Estimates, from a fitted model

# ML-estimated band-gap energy [electron-volts]
Sr₈Fe₂IrO₁₄, 1.16
Cs₄.₉₅Tl₀.₀₅AsP₄Se₁₂ [P4₂/m], 1.92
Ga0.79In0.21As0.28Sb0.72, 0.55
Si₀.₇₅Se₀.₂₅O₂, 5.87
Ho₂Hf₀.₉₈Zr₀.₀₂S₅, 1.45
MoO2.7F0.3, 2.74
Cs3SrAgO3, 2.68
K₄Ga₄Ag₉O₁₂, 2.12
Mn₀.₉Ca₀.₁O, 3.67
K₂TeF₆ [P2₁/c], 5.11
WS₀.₉₉Se₁.₀₁, 1.78
CrSe₃Cl, 0.98
SrCaZnN2, 1.89
ZrNi2Te2PbSe3, 0.40
RbSbWO₆, 3.33
La₂Mg₀.₁Ni₀.₉O₄ [Cmce], 3.76
Tl2Pd2O7, 1.24
Ga₁.₉₆Sn₀.₀₄O₃, 4.95
Cs₀.₉₄Rb₀.₀₆ZnCl₃ [Pm3̄m], 5.96
Ga₁.₇₁Sb₀.₂₉Te₀.₃, 0.72
Na4MgSi1.6Ge0.4Se6, 2.71
BiMo₄O₁₄, 2.48
MoS₀.₃Se₁.₇, 1.61
Mo₀.₄₅W₀.₅₅S₂, 2.02
YZrHgSe4, 1.27
LaGaSeO₂, 2.42
Y₈Bi₂S₁₅, 1.66
Ag₂ZnSiSe₄, 2.36
Mg₂ZrAg₄Se₁₀Ge₂, 1.65
Sr₉B₃P₃Ru₂O₂₅, 2.35
Zn₀.₄Mn₀.₆In₂S₄, 2.07
BaSiHgSe₄, 2.71